Neural-network predictions (not simulated directly).

Formula & Space group & Method & Result \\
\hline
LiCu2VS4 & P2221 & ML-DFT-HSE06 & estimated band gap 1.8 eV \\
BaGa$_{4}$Se$_{7}$ & No. 7 & ML-r2SCAN and r2SCAN+rVV10 & static dielectric constant 14 \\